| Crystal | Symmetry | Theory | Remark | Result |
|---|---|---|---|---|
| CaNdFeWO₆ | P1, No. 1 | ML-r2SCAN+U | 4f moments left out | net magnetization 0.106 T |
| ScCrSiO | R3̄m, No. 166 | ML-DFT-r2SCAN | - | 13 component of the elastic stiffness tensor in Voigt notation 63 GPa |
| Pd₂InAl | P2₁, No. 4 | ML-DFT-r2SCAN | - | E_coh 4.26 eV per atom |
| Bi₃InS₆ | R3̄, No. 148 | ML-r2SCAN+rVV10 and r2SCAN | - | integrated intensity of the strongest infrared absorption band 2374 km/mol |